- Rh₁₂SrB₆ in R3̄m: ML-r2SCAN meta-GGA P-wave velocity V_P 5.86 km/s
- Ni₃Co₃Ta₂ in Pmmm: ML-r2SCAN meta-GGA P-wave velocity V_P 5.75 km/s